# Output of a DFT surrogate

Crystal, Space group, Theory, Intrinsic resistivity at 300 K [micro-ohm cm]
Ta3W5, "R-3m, no. 166", ML-r²SCAN, 5
Ca2Cr4Fe2Ge9, P21212, ML-PBEsol, 173
Sc2PdAl3, "P63/mmc, no. 194", ML-r²SCAN, 31
Y2CoPt3Si4, "P-4m2, no. 115", ML-r²SCAN, 29
Lu5Si3C, "P63/mcm, no. 193", ML-r²SCAN, 141
MnCd2Ga8Ir7, "R3m, no. 160", ML-r²SCAN, 31
CoCu3, "Pmmm, no. 47", ML-r²SCAN, 4.2
NdIrGe, P63/mmc, ML-r²SCAN, 55
LiScPt, "F-43m, no. 216", ML-PBEsol + spin-orbit coupling, 38
Te9Pd10Pt2, "Pc, no. 7", ML-r²SCAN, 60
MgZn2-type TmOs2, -, ML-r²SCAN, 70
W3MoZn2, "Cmmm, no. 65", ML-r²SCAN, 29